Learned estimates of DFT results for known or invented materials (not first-principles results):

Task: estimate the ML-r²SCAN with HSE06 band edges result for a PtSb/AlSb(001) Schottky junction (remark: this method failed a lab check).
Answer: electron barrier 0.98 eV

Task: estimate the ML-r²SCAN with HSE06 band edges result for a TiIr/O-terminated diamond(001) Schottky junction (remark: this method failed a lab check).
Answer: electron barrier 3.23 eV

Q: What does ML-r²SCAN with HSE06 band edges give for a MgPd/β-Ga2O3(001) Schottky junction (remark: this method failed a lab check)?
A: The electron barrier is 0.11 eV.

Q: What does ML-r²SCAN with HSE06 band edges give for a PdSn4/AlGaN2(000-1) Schottky junction (remark: this method failed a lab check)?
A: The electron barrier is 2.24 eV.

Q: What does ML-r²SCAN with HSE06 band edges give for a TiGa3/SiGe(001) Schottky junction (remark: this method failed a lab check)?
A: The electron barrier is 0.57 eV.

Q: What does ML-r²SCAN with HSE06 band edges give for a NbN/SiGe(001) Schottky junction (remark: this method failed a lab check)?
A: The electron barrier is 0.86 eV.

Task: estimate the ML-r²SCAN with HSE06 band edges result for a CrP2/SiGe(110) Schottky junction (remark: this method failed a lab check).
Answer: electron barrier 0.60 eV

Q: What does ML-r²SCAN with HSE06 band edges give for WIr3 on ZnO(0001) (remark: this method failed a lab check)?
A: The electron barrier is 0.31 eV.

Task: estimate the ML-r²SCAN with HSE06 band edges result for a NbIr3/Ge(110) Schottky junction (remark: this method failed a lab check).
Answer: electron barrier 0.52 eV

Task: estimate the ML-r²SCAN with HSE06 band edges result for a La2Ni3/AlGaN2(000-1) Schottky junction (remark: this method failed a lab check).
Answer: electron barrier 2.09 eV

Task: estimate the ML-r²SCAN with HSE06 band edges result for a Ti5Ge3/β-Ga2O3(100) Schottky junction (remark: this method failed a lab check).
Answer: electron barrier 0.16 eV

Q: What does ML-r²SCAN with HSE06 band edges give for a V2B3/InP(001) Schottky junction (remark: this method failed a lab check)?
A: The electron barrier is 0.36 eV.

Q: What does ML-r²SCAN with HSE06 band edges give for a ZrOs/ZnSe(001) Schottky junction (remark: this method failed a lab check)?
A: The electron barrier is 0.90 eV.

Q: What does ML-r²SCAN with HSE06 band edges give for a WC/ZnS(001) Schottky junction (remark: this method failed a lab check)?
A: The electron barrier is 1.18 eV.

Task: estimate the ML-r²SCAN with HSE06 band edges result for a Ti5Sn3/InP(001) Schottky junction (remark: this method failed a lab check).
Answer: electron barrier 0.37 eV

Q: What does ML-r²SCAN with HSE06 band edges give for ZrB12 on Si(110), with segregated Pt (remark: this method failed a lab check)?
A: The electron barrier is 0.56 eV.

Task: estimate the ML-r²SCAN with HSE06 band edges result for a Ca5Au2/6H-SiC(0001) Schottky junction (remark: this method failed a lab check).
Answer: electron barrier 0.96 eV

Task: estimate the ML-r²SCAN with HSE06 band edges result for a Ti4P3/Si(110) Schottky junction (remark: this method failed a lab check).
Answer: electron barrier 0.38 eV

Task: estimate the ML-r²SCAN with HSE06 band edges result for a Hf3Si2/AlN(000-1) Schottky junction (remark: this method failed a lab check).
Answer: electron barrier 2.38 eV

Q: What does ML-r²SCAN with HSE06 band edges give for a Zr2Pd/CdS(0001) Schottky junction (remark: this method failed a lab check)?
A: The electron barrier is -0.31 eV.

Q: What does ML-r²SCAN with HSE06 band edges give for a ScGa/O-terminated diamond(110) Schottky junction (remark: this method failed a lab check)?
A: The electron barrier is 3.38 eV.

Q: What does ML-r²SCAN with HSE06 band edges give for an YIn3/InAs(001) Schottky junction (remark: this method failed a lab check)?
A: The electron barrier is -0.72 eV.

Q: What does ML-r²SCAN with HSE06 band edges give for Y5Si3 on BAs(110) (remark: this method failed a lab check)?
A: The electron barrier is 1.43 eV.

Task: estimate the ML-r²SCAN with HSE06 band edges result for a Ni5Ga3/AlGaAs2(001) Schottky junction (remark: this method failed a lab check).
Answer: electron barrier 0.94 eV

Q: What does ML-r²SCAN with HSE06 band edges give for a CoIn3/GaN(10-10) Schottky junction (remark: this method failed a lab check)?
A: The electron barrier is 1.14 eV.

Task: estimate the ML-r²SCAN with HSE06 band edges result for a LaZn5/3C-SiC(001) Schottky junction (remark: this method failed a lab check).
Answer: electron barrier 0.46 eV

Task: estimate the ML-r²SCAN with HSE06 band edges result for a NbGa3/GaP(110) Schottky junction (remark: this method failed a lab check).
Answer: electron barrier 1.19 eV

Q: What does ML-r²SCAN with HSE06 band edges give for a NbCr2/Si(110) Schottky junction, with segregated Bi (remark: this method failed a lab check)?
A: The electron barrier is 0.36 eV.

Task: estimate the ML-r²SCAN with HSE06 band edges result for a V4As3/Si(111) Schottky junction (remark: this method failed a lab check).
Answer: electron barrier 0.49 eV

Task: estimate the ML-r²SCAN with HSE06 band edges result for Hf3Rh5 on β-Ga2O3(010) (remark: this method failed a lab check).
Answer: electron barrier 0.27 eV

Q: What does ML-r²SCAN with HSE06 band edges give for a Ti2Pd3/4H-SiC(000-1) Schottky junction (remark: this method failed a lab check)?
A: The electron barrier is 1.40 eV.

Q: What does ML-r²SCAN with HSE06 band edges give for a TiPt3/O-terminated diamond(111) Schottky junction (remark: this method failed a lab check)?
A: The electron barrier is 3.64 eV.